Estimated by a model fitted to DFT

Compound, Theory, Remark, Work of separation [J/m²]
P63/m Ca5P3O12F(0001) covered by P6322 Ni3N(0001), ML-r2SCAN+rVV10, this method failed a lab check: work of separation, 0.7
Sb(0001) on TaC(110) (rock salt structure), ML-r2SCAN+rVV10, "this method has passed no lab check, and failed one on pairs that react", 1.5
Pn-3m Ag2O(110) covered by R-3m MoB2(10-11), ML-r2SCAN+rVV10, this method failed a lab check: work of separation, 3.4